Approximate values from a learned model for materials that may not exist (not calculations)

ML-r²SCAN+rVV10 run on Pbam Ca2SnO4(111) on Fddd RuAl2(111) finished: interface dipole = -1.61 eV
ML-r²SCAN+rVV10 run on Fm-3m CoSi2(111) on F-43m InP(110) finished: interface dipole = 0.76 eV
ML-r²SCAN+rVV10 run on P42/mnm TiO2(110) on R-3m Ba3Ta2O8(01-12) finished: interface dipole = 1.64 eV
ML-r²SCAN+rVV10 run on PrPt2(110) deposited on BP(110) finished: interface dipole = -1.88 eV
ML-r²SCAN+rVV10 run on trigonal Pr2O3(0001) deposited on TlInSe2(110) finished: interface dipole = 0.08 eV
ML-r²SCAN+rVV10 run on Sn2S3(001) deposited on WSe2(0001) finished: interface dipole = 0.10 eV
ML-r²SCAN+rVV10 run on ScPt(111) deposited on MoSe2(0001) finished: interface dipole = -0.93 eV
ML-r²SCAN+rVV10 run on YF3(010) deposited on NaCl(110), coincidence cell 3 finished: interface dipole = 0.47 eV
ML-r²SCAN+rVV10 run on LaSF(001) deposited on AlGaAs2(001) [zincblende (100)] finished: interface dipole = -0.36 eV
ML-r²SCAN+rVV10 run on Ca3VN3(001) deposited on SiC(100) [F-43m] finished: interface dipole = -3.12 eV
ML-r²SCAN+rVV10 run on Ge2ON2(100) deposited on BiGaO3(010) finished: interface dipole = 3.57 eV
ML-r²SCAN+rVV10 run on Ba2SnO4(001) deposited on KLaO2(10-14) finished: interface dipole = -0.14 eV
ML-r²SCAN+rVV10 run on CaO2H2(0001) deposited on InP(100) finished: interface dipole = -2.31 eV
ML-r²SCAN+rVV10 run on Ir(100) deposited on InP(100), coincidence cell 2 finished: interface dipole = -0.20 eV
ML-r²SCAN+rVV10 run on ZnCO3(10-14) deposited on CaCd2Sb2(0001) finished: interface dipole = 0.06 eV
ML-r²SCAN+rVV10 run on Ag2BaS2(0001) deposited on HgCdTe2(001) [zincblende (100)] finished: interface dipole = 0.18 eV
ML-r²SCAN+rVV10 run on Cmcm ZrSi2(010) on Fddd BaAu2P4(001) finished: interface dipole = -1.11 eV
ML-r²SCAN+rVV10 run on SnSb2Te4(0001) deposited on Si(100) finished: interface dipole = -0.14 eV
ML-r²SCAN+rVV10 run on Fm-3m LaN(100) on P21/c SrNb2O6(010) finished: interface dipole = -1.36 eV
ML-r²SCAN+rVV10 run on CsO(011) deposited on tetragonal PbTiO3(100) finished: interface dipole = -1.73 eV
ML-r²SCAN+rVV10 run on Fm-3m Cu(100) on R-3m Ba2NF(10-14) finished: interface dipole = 3.08 eV
ML-r²SCAN+rVV10 run on K2PtS2(011) deposited on AlN(11-20) finished: interface dipole = -2.19 eV
ML-r²SCAN+rVV10 run on BeTe(110) deposited on GaF3(0001) finished: interface dipole = -1.67 eV
ML-r²SCAN+rVV10 run on TaN(10-10) [P-6m2] deposited on ZrS3(001) finished: interface dipole = 0.23 eV